Approximate values: calculated results with some random noise added.

In approximate r2SCAN meta-GGA, the migration barrier in all three dimensions associated with Hf hopping between interstitial positions in GaP (neutral, unpaired electrons: 2) is about 1.4 eV.
The table lists the approximate r2SCAN meta-GGA Em in the (0 0 1) plane for Cr hopping between interstitial positions in tetragonal SnO (+1 charge state, unpaired electrons: 3) (remark: If the spin changes on the way, to 5 unpaired electrons, the barrier in r2SCAN could be as low as 1.24 eV; If the spin changes on the way, to 5 unpaired electrons, the barrier in HSE06 could be as low as 1.06 eV) as 1.40 eV.
With approximate HSE06 hybrid DFT, the migration barrier along [1 0 0] for Fe migration by the interstitial mechanism in HfZrO4 (Pc, ordered ferroelectric, charge 0, unpaired electrons: 2) is 1.57 eV.
In approximate HSE06 hybrid DFT, the migration barrier along [0 0 1] associated with Al migration by the interstitial mechanism in Si2N2O (Cmc21, orthorhombic, charge +1) is 0.83 eV.
The entry for diffusion of Ru-site Si via Ru vacancies in Ru records the approximate r2SCAN meta-GGA migration barrier in all three dimensions as about 1.4 eV.
With exchange and correlation described by approximate HSE06 hybrid DFT, the Em in the (0 0 1) plane for Fe migration by the interstitial mechanism in WS2 (P63/mmc, bulk 2H, charge +1, unpaired electrons: 3) is about 0.26 eV.
For the migration barrier in all three dimensions of Fe hopping between interstitial positions in Si (neutral, unpaired electrons: 2), approximate HSE06 hybrid DFT yields about 0.82 eV.
Here the Em in the (0 0 1) plane for Hf hopping between interstitial positions in bulk 2H-WS2 (neutral) (remark: In r2SCAN a form with the displaced host atom further from the guest, or the host further rearranged, lies up to 0.2 eV below the lowest compact form; If the spin changes on the way, to 2 unpaired electrons, the barrier in r2SCAN could be as low as 0.64 eV; If the spin changes on the way, to 2 unpaired electrons, the barrier in HSE06 could be as low as 0.69 eV) is given by approximate r2SCAN meta-GGA as 0.11 eV.
Here the migration barrier in all three dimensions for Ru hopping between interstitial positions in GaP (+2 charge state) (remark: At the highest saddle the closed shell isn't the lowest electronic state; If the spin changes on the way, to 2 unpaired electrons, the barrier in r2SCAN in the smaller cell could be as low as 1.57 eV) is given by approximate r2SCAN meta-GGA as 1.84 eV.
Estimated Em in the (0 0 1) plane for Co hopping between interstitial positions in hexagonal BN (neutral, unpaired electrons: 1) (approximate HSE06 hybrid DFT): about 0.25 eV.
